Neural-network predictions for real and hypothetical materials (not calculations)

| Formula | Space group | Functional | Cohesive energy (E_coh) [eV atom⁻¹] |
|---|---|---|---|
| PdPt5As | P4/mmm | ML-r2SCAN | 5.17 |
| Mn2Sn | Pnma | ML-r2SCAN | 3.26 |
| HfSc7TaZnGa | P4/nmm | ML-r2SCAN | 4.37 |
| Al4Cd2OsRuO12 | P21/m | ML-r2SCAN | 5.46 |
| K2LiSb3O9 | Pn-3 | ML-r2SCAN | 4.20 |
| K4O(SO4) | P21/m | ML-r2SCAN+rVV10 | 3.85 |
| LiSbTeO6 | P-31c | ML-r2SCAN | 4.04 |
| Na3ZrV2Se6 | C2/m | ML-r2SCAN | 4.14 |
| YbFe2O4F | P4/mmm | ML-r2SCAN | 5.38 |
| Y2Co3Ru | R-3m | ML-r2SCAN | 4.97 |
| Zr6P3TeS2 | C2/m | ML-r2SCAN | 5.92 |
| Ca2MgPt3Ge4 | P-4m2 | ML-r2SCAN | 4.61 |